Surrogate-model predictions

4H-silicon carbide, Mg-on-Si substitution next to a Sb-on-C substitution (MgSi–SbC) / surrogate HSE06 (remark: shallow levels aren't counted) / transition level above valence band (+2/+1) 0.26 eV
monoclinic hafnia, Nb-on-Hf substitution next to an interstitial F atom (Nb_Hf–F_i) / ML-estimated HSE06 / binding energy (positive if they attract) (Nb_Hf(-1) + F_i(-1) → Nb_Hf–F_i(-2)) -0.03 eV